Estimates for ideal, clean interfaces

## Ce(001) coating on Li2O(111)
ML-estimated r2SCAN+rVV10 results
remark: this method failed a lab check: a work of adhesion's change between two substrates
interfacial cleavage energy: 0.7 J/m2

## W(110) (Im-3m)/ZrS2(0001) (P-3m1) interface
ML-estimated r2SCAN+rVV10 results
remark: this method failed a lab check: work of separation
work of separation (WoS): 1.8 J/m2